Estimates for ideal, clean interfaces

{"compound": "orthorhombic IrSi (010) on top of bcc Nb (110)", "method": "ML-r²SCAN+rVV10", "work of separation [J/m²]": 4.68}
{"compound": "cubic LaSe (100) on top of rock-salt GdSb (100)", "method": "ML-r²SCAN+rVV10", "work of separation [J/m²]": 1.69}
{"compound": "tetragonal TiAl₃ (101) on top of rhombohedral KSmS₂ (0001)", "method": "ML-r²SCAN+rVV10", "remark": "this method failed a lab check: work of separation", "work of separation [J/m²]": 0.35}
{"compound": "P31c Si3N4(10-10) on P21/m ZrSe3(101)", "method": "ML-r²SCAN+rVV10", "work of separation [J/m²]": 0.94}
{"compound": "cubic TaN (100) on top of tetragonal ZnGa₂Te₄ (100)", "method": "ML-r²SCAN+rVV10", "remark": "this method failed a lab check: work of separation", "work of separation [J/m²]": 0.75}
{"compound": "TiSi₂ (021) (Cmcm) on top of tetragonal CsAuCl₃ (001)", "method": "ML-r²SCAN+rVV10", "remark": "this method failed a lab check: work of separation", "work of separation [J/m²]": 0.31}
{"compound": "Pm-3m LaPb3(111) on R-3 CaSnF6(01-12)", "method": "ML-r²SCAN+rVV10", "remark": "this method failed a lab check: work of separation", "work of separation [J/m²]": 0.59}
{"compound": "rhombohedral Ti₅Al₂C₃ (0001) on top of hcp Os (0001)", "method": "ML-r²SCAN+rVV10", "work of separation [J/m²]": 5.64}
{"compound": "I41md NbP(101) on P4bm Ba2TiSi2O8(110)", "method": "ML-r²SCAN+rVV10", "remark": "this method failed a lab check: work of separation", "work of separation [J/m²]": 1.62}
{"compound": "β′-TaRu (111) on top of tetragonal Bi₂OS₂ (001)", "method": "ML-r²SCAN+rVV10", "remark": "this method failed a lab check: work of separation", "work of separation [J/m²]": 2.5}
{"compound": "CsCl-type LiTl (110) on top of fcc Al (100)", "method": "ML-r²SCAN+rVV10", "work of separation [J/m²]": 1.41}
{"compound": "trigonal SrMg₂Sb₂ (10-11) on top of hexagonal BaAgP (10-10)", "method": "ML-r²SCAN+rVV10", "work of separation [J/m²]": 0.8}
{"compound": "α-Mg₃Sb₂ (01-11) on top of rhombohedral RbErS₂ (0001)", "method": "ML-r²SCAN+rVV10", "work of separation [J/m²]": 0.24}
{"compound": "Al-terminated 211 MAX-type Ta₂AlC (0001) with a La (111) overlayer", "method": "ML-r²SCAN+rVV10", "remark": "this method has passed no lab check, and failed one on pairs that react", "work of separation [J/m²]": 2.54}
{"compound": "tetragonal WSi₂ (001) on top of fluorite-type NiSi₂ (111)", "method": "ML-r²SCAN+rVV10", "work of separation [J/m²]": 2.64}
{"compound": "bcc Li (100) on top of tetragonal TiSb₂ (110)", "method": "ML-r²SCAN+rVV10", "work of separation [J/m²]": 1.68}
{"compound": "cubic Ir (100) on top of hexagonal Sr (10-10)", "method": "ML-r²SCAN+rVV10", "work of separation [J/m²]": 3.26}
{"compound": "tetragonal Nb₅Se₄ (110) on top of bcc Mo (100)", "method": "ML-r²SCAN+rVV10", "work of separation [J/m²]": 2.61}
{"compound": "cubic perovskite-type SrMoO₃ (110) with a La (111) overlayer", "method": "ML-r²SCAN+rVV10", "remark": "this method has passed no lab check, and failed one on pairs that react", "work of separation [J/m²]": 2.57}
{"compound": "tetragonal CuAu (001) on top of tetragonal MoSi₂ (101)", "method": "ML-r²SCAN+rVV10", "work of separation [J/m²]": 3.61}
{"compound": "L12 ThRh₃ (110) on top of tetragonal Ir₃Si (110)", "method": "ML-r²SCAN+rVV10", "work of separation [J/m²]": 4.88}
{"compound": "hexagonal TaS₂ (0001) on top of hexagonal MoSe₂ (0001)", "method": "ML-r²SCAN+rVV10", "remark": "this method failed a lab check: work of separation", "work of separation [J/m²]": 0.4}
{"compound": "Fm-3m GdSb(100) on Fm-3m PbSe(110)", "method": "ML-r²SCAN+rVV10", "remark": "this method failed a lab check: work of separation", "work of separation [J/m²]": 0.89}
{"compound": "tetragonal W₂B (101) on top of monoclinic Nb₂Se (001)", "method": "ML-r²SCAN+rVV10", "work of separation [J/m²]": 2.54}
{"compound": "hexagonal HfB₂ (0001) on top of chalcopyrite-type CuPN₂ (110)", "method": "ML-r²SCAN+rVV10", "remark": "this method failed a lab check: work of separation", "work of separation [J/m²]": 4.46}
{"compound": "tetragonal MnAl (001) on top of spinel MgSc₂S₄ (100)", "method": "ML-r²SCAN+rVV10", "remark": "this method failed a lab check: work of separation", "work of separation [J/m²]": 1.52}
{"compound": "rhombohedral Bi (0001) on top of tetragonal AlGaAs₂ (100) [zincblende (110)]", "method": "ML-r²SCAN+rVV10", "remark": "this method failed a lab check: work of separation", "work of separation [J/m²]": 0.43}
{"compound": "marcasite-type NiSb₂ (010) on top of rock-salt InTe (111)", "method": "ML-r²SCAN+rVV10", "work of separation [J/m²]": 0.94}
{"compound": "Fm-3m RbF(100) on P3m1 CuScS2(11-20)", "method": "ML-r²SCAN+rVV10", "work of separation [J/m²]": 0.81}
{"compound": "P4/mmm MnPd(001) on Fm-3m HfN(100)", "method": "ML-r²SCAN+rVV10", "work of separation [J/m²]": 2.73}
{"compound": "orthorhombic CuTe (001) on top of C49 ZrSi₂ (021)", "method": "ML-r²SCAN+rVV10", "work of separation [J/m²]": 0.42}
{"compound": "antiperovskite Ti₃AlN (100) on top of monoclinic SrBi₂O₄ (100)", "method": "ML-r²SCAN+rVV10", "remark": "this method failed a lab check: work of separation", "work of separation [J/m²]": 0.75}